Estimates for ideal, clean interfaces

- FeP2(001) on a PtF4(110) substrate: ML-predicted r2SCAN+rVV10 W_sep 1.85 J/m2
- PdGe(011) on a Ta2B(101) substrate: ML-predicted r2SCAN+rVV10 W_sep 3.95 J/m2